Predictions of a model fitted to DFT (not calculations):

When Cr₅B₃ (001) on top of Ni₃S₂ (101̄1) is calculated with ML-r2SCAN+rVV10 (remark: this method failed a lab check), the work of separation W_sep is 3.83 J m⁻².